(101)-oriented CaNiGa₄ surface (Pmma, orthorhombic); ML-RPBE; adsorption energy of CO by RPBE -0.98 eV
(131)-oriented NiRu₃Al₄ surface (Pmmm, orthorhombic); an ML model of the study of adsorption in HSE06+D4 (starting from r2SCAN's structures); adsorption energy of H by HSE06+D4 -0.96 eV